Estimates, from a fitted model

# ML-estimated energy gap [eV]; ML-estimated Debye temperature [K]; ML-estimated optical dielectric constant; ML-estimated static dielectric constant; ML-estimated heat of formation [eV/atom]
CsFe<sub>9</sub>(Hg<sub>2</sub>O<sub>9</sub>)<sub>2</sub>: 1.7 318 5.1 14.9 -1.41
SbPPd: 0.40 314 22.3 23.8 -0.41
Li<sub>2</sub>HgGeSe<sub>4</sub>: 1.7 203 6.3 11.9 -0.73
K<sub>2</sub>Sn<sub>3</sub>(BiS<sub>5</sub>)<sub>2</sub>: 1.6 210 7.0 24.1 -0.66
Yb3IO4: 3.3 274 4.35 14.3 -3.31
Bi<sub>2</sub>O<sub>2.56</sub>Te<sub>0.44</sub>: 1.4 213 9.8 94 -1.14
P6<sub>3</sub>mc Hf<sub>0.2</sub>Zr<sub>0.8</sub>S<sub>2</sub>: 1.7 264 7.5 31.4 -1.76
RbAlGeO<sub>4</sub>: 6.0 368 2.49 6.3 -2.61
Hg3PSe4Cl: 2.3 141 7.2 19.4 -0.32
P6<sub>3</sub> LiY<sub>3</sub>SnSe<sub>7</sub>: 1.9 235 6.9 16.1 -1.63
BeZnSn2As4: 1.0 315 11.6 13.7 -0.23
K<sub>6</sub>Si<sub>3</sub>NiHg<sub>3</sub>Se<sub>13</sub>: 1.8 160 5.3 10.3 -0.83
Cs<sub>2</sub>MgSn<sub>3</sub>S<sub>8</sub>: 2.6 191 4.49 9.6 -0.97
Tb<sub>6</sub>Eu<sub>4</sub>W<sub>6</sub>S<sub>2</sub>O<sub>25</sub>: 1.4 351 5.1 17.0 -3.00
CdAg2I4: 3.1 91.0 4.31 6.6 -0.52
O<sub>28</sub>Rb<sub>4</sub>S<sub>6</sub>Sb<sub>3</sub>Tc: 2.2 262 2.94 9.5 -1.69
LiGa<sub>0.82</sub>In<sub>0.18</sub>Te<sub>2</sub>: 1.9 188 6.5 9.5 -0.70
In0.995Se0.995B0.0094Sb0.0006: 1.3 171 7.5 10.0 -0.59
P4/nmm CaCuSF: 3.2 383 4.82 12.9 -2.29
Dy₃GaWO₉: 3.8 418 4.34 20.2 -3.18
Sr<sub>0.999</sub>Eu<sub>0.001</sub>ClI: 5.9 182 3.59 8.9 -2.44
Na2In2GeSe4.8Te1.2: 2.2 160 5.6 9.9 -0.73
R3 Cs<sub>2</sub>Ti<sub>1.9</sub>V<sub>0.1</sub>S<sub>9</sub>: 1.5 202 5.3 12.1 -1.11
NbN<sub>0.97</sub>Br<sub>0.03</sub>O: 2.1 569 8.8 31.7 -1.92